Surrogate-model predictions

compound  system  theory  binding energy with pair and constituents neutral [eV]
4H-SiC  O_C-Sn_C complex  surrogate HSE06  1.39